Learned estimates of DFT results for materials that may not exist (not simulated directly):

When tetragonal Al₂AsLiSe₂ in No. 119 is calculated with ML-G0W0 with spin-orbit coupling, the predicted band gap is 3.26 eV.

When monoclinic NaNb₃O₈ in No. 15 is calculated with ML-HSE, the predicted band gap is 4.35 eV.